Surrogate-model predictions for possibly hypothetical materials (not simulated directly):

ML-HSE06 + SOC gives AlAs/GaAs0.6875Sb0.3125 on Si(110) a predicted band gap E_g of the second layer of 0.505 eV.

ML-r2SCAN predicts that YRu2Au10 (Fmmm) has a total solar absorptance of an opaque surface of 35.9 %.

ML-r2SCAN predicts that MnPdMg6 (C2/m) has a bulk modulus of elasticity of 52 GPa.

ML-r2SCAN+rVV10 gives ZnIn3S4 (R-3m) (300 K) a median mean free path of heat-carrying phonons of 14.4 nm.

ML-r2SCAN+U predicts that Li2Cd3Cl8 (C2/m) has a maximum phonon gap width Δω_max of 14 1/cm.

ML-r2SCAN gives HfSn2O6 (P42/mnm) (300 K) a percent 4-phonon contribution to τ⁻¹ of heat-carrying phonons of 3.40.

ML-r2SCAN gives Na14Sn2SeO11 (P1) a birefringence δ of 0.029.

ML-r2SCAN+rVV10 gives La6Bi2GeSe3 (C2/m) a spectral position of the reflectivity minimum of 604 nm.

ML-r2SCAN+U gives SrCr(PO4)2 (C2/m) (300 K) a lattice thermal diffusivity of 1.52 mm²/s.

ML-r2SCAN+rVV10 gives Sr2CaAlN (P4/mmm) a largest principal plasma frequency of 2.27 eV.

ML-r2SCAN predicts that LaAl (Cmcm) has a Ranganathan–Ostoja-Starzewski anisotropy index of 0.76.

ML-r2SCAN predicts that Cu3Zn8 (Fddd) has a R at λ = 650 nm of 74.4 %.